At the ML-r²SCAN+rVV10 level, trigonal MgBr2(0001) on top of tetragonal HgCdTe2(100) [zincblende (110)] (remark: this method failed a lab check) shows an ideal work of separation of 0.1 J m⁻². At the ML-RPBE level, GdCr6Ge6(0001) surface (space group P6/mmm) shows a ΔE_ads(OH) at the RPBE level of -1.0 eV. According to ML-HSE06 hybrid DFT, Co3Bi2Te2AsSe (space group Pmn2_1) has a predicted band gap Eg of 0.0 eV. At the ML-r²SCAN with HSE06 band edges level, nitrogen-site oxygen (O_N) in strontium cyanamide (SrCN2) (space group R-3m) (at the chemical potential limit most favorable to the defect) (remark: further charges may be stable) shows a formation energy for EF in the middle of the band gap of 1.6 eV. According to ML-r2SCAN meta-GGA, a neutral Sn vacancy in K6NiAg2SnMo3O16 (space group P2/m) (Sn-rich) has an E_form of 6.8 eV. According to ML-r2SCAN meta-GGA, the (01-11) surface of Sr3CoRu2O9 (space group P-3m1) has an ionization energy of 3.9 eV. According to ML-r²SCAN and HSE06, Zn2SnGeSe2O12 (space group R3) has an εs of 14. At the ML-r²SCAN+rVV10 level, zircon-type HfSiO4(100) on top of hexagonal InGaO3(0001) (remark: this method failed a lab check) shows an ideal work of separation of 1.4 J m⁻². According to an ML model of a dielectric-dependent hybrid with spin–orbit coupling, a SrHf0.5Ti0.5O3/Ba0.5Sr0.5ZrO3 heterostructure, strained to LaScO3 (001) (remark: this method failed a lab check) has a VBM of SrHf0.5Ti0.5O3 relative to Ba0.5Sr0.5ZrO3 of 0.3 eV. At the ML-r²SCAN+rVV10 level, ML SnS in contact with NiSi2(111) shows an unrelaxed work of adhesion of 0.9 J m⁻². At the ML-HSE06 with spin–orbit coupling level, a GaAsP (P fraction 0.625)/In0.0625Ga0.9375As0.6875P0.3125 heterostructure, strained to GaAs (001) (remark: this method failed a lab check) shows a VBM of GaAs0.375P0.625 relative to In0.0625Ga0.9375As0.6875P0.3125 of -0.1 eV. According to ML-r²SCAN+rVV10, amorphous In73Sn11Al9Hf7 oxide (remark: a learned potential made the glass) has a ΔEf of -2.1 eV atom⁻¹. At the ML-r2SCAN meta-GGA level, Ho8Cd3HgO16 (space group C2/m) shows a r2SCAN-calculated ε_inf of 4.2. According to ML-r2SCAN meta-GGA, a dilute Ga impurity in calcium (Ca) (space group P6_3/mmc) has an E_sol relative to the pure solute element of -0.5 eV. According to ML-r2SCAN meta-GGA, a dilute Si impurity in face-centered cubic silver has an E_sol relative to the pure solute element of 0.9 eV. According to ML-r2SCAN meta-GGA, Sr2Ni3RhGe4 (space group P-4m2) has a predicted band gap Eg of 0.0 eV.